Estimates for ideal, clean interfaces

hexagonal MoC(10-11) on fcc Au(100); estimated r2SCAN+rVV10; work of interfacial separation: 2.95 J m-2
cubic Nb₃Ge(100) on tetragonal Ba₄Sb₂O(001); estimated r2SCAN+rVV10 (remark: this method failed a lab check: work of separation); work of interfacial separation: 1.85 J m-2
tetragonal LaCuOSe(101) on tetragonal CuGaS₂(110); estimated r2SCAN+rVV10; work of interfacial separation: 0.57 J m-2
fcc Pb(111) on L12 HfIr₃(111); estimated r2SCAN+rVV10; work of interfacial separation: 2.58 J m-2
Ga(010) in contact with V-terminated V₂AlC(0001) (211 MAX structure); estimated r2SCAN+rVV10 (remark: this method has passed no lab check, and failed one on pairs that react); work of separation (WoS): 3.62 J m-2
Pmmn Cu3Al(001) on P-3m1 SnS2(0001); estimated r2SCAN+rVV10 (remark: this method failed a lab check: work of separation); work of interfacial separation: 1.23 J m-2
Fm-3m LaP(100) on P-3m1 Sm2O2Se(01-11); estimated r2SCAN+rVV10; work of interfacial separation: 0.74 J m-2
A15 Nb₃Au(100) on CsCl-type ThTe(110); estimated r2SCAN+rVV10; work of interfacial separation: 2.51 J m-2